Learned estimates of DFT results for known or invented materials

We ran ML-r2SCAN+rVV10, from the Fermi surface on hexagonal Cu<sub>3</sub>GeTe<sub>2</sub> (P6<sub>3</sub>/mmc) and found that its mean plasma frequency is 4.7 eV.
When monoclinic V2Zn9CrMoW12 (P2/m) is calculated with ML-r²SCAN, the plasma frequency is 3.0 eV.
When hexagonal AuSrSi (P-6m2) is calculated with ML-r²SCAN, the plasma frequency is 5.1 eV.
We ran ML-r²SCAN on YTa3SbRu3Rh (F-43m) and found that its plasma frequency is 1.9 eV.
We ran ML-r²SCAN on MgNb2GaNi2Ir2 (P4/mmm) and found that its plasma frequency is 3.2 eV.
When Al12Cr3Fe12Co13 (C2/m) is calculated with ML-r²SCAN, the plasma frequency is 2.8 eV.
When AuGa2 (Imma) is calculated with ML-r²SCAN, the plasma frequency is 7.0 eV.
When hexagonal Sc<sub>3</sub>Co (P6<sub>3</sub>/mmc) is calculated with ML-r2SCAN, from the Fermi surface, the mean plasma frequency is 2.0 eV.
We ran ML-r²SCAN on orthorhombic Ga<sub>2</sub>Ni<sub>8</sub>B (Immm) and found that its plasma frequency is 3.5 eV.
When monoclinic Ni<sub>3</sub>Ga<sub>6</sub>Cr<sub>3</sub>Al (C2/m) is calculated with ML-r²SCAN, the plasma frequency is 2.3 eV.
When CaTi4Se8 (R-3m) is calculated with ML-r²SCAN, the plasma frequency is 2.2 eV.
We ran ML-r²SCAN on Cu2Ni3Sn2 (I4/mmm) and found that its plasma frequency is 5.9 eV.
We ran ML-r²SCAN on Zr2Ni2Pd (P4/mbm) and found that its plasma frequency is 3.7 eV.
We ran ML-r²SCAN on orthorhombic Zr<sub>12</sub>Ni<sub>5</sub>Ge<sub>5</sub>Ir<sub>8</sub> (Imm2) and found that its plasma frequency is 2.0 eV.
When tetragonal BiCr<sub>6</sub>SrSe<sub>10</sub> (P4/mmm) is calculated with ML-r2SCAN, from the Fermi surface, the mean plasma frequency is 1.9 eV.
When monoclinic SnFeSr<sub>2</sub>N (P2<sub>1</sub>/m) is calculated with ML-r²SCAN, the plasma frequency is 1.6 eV.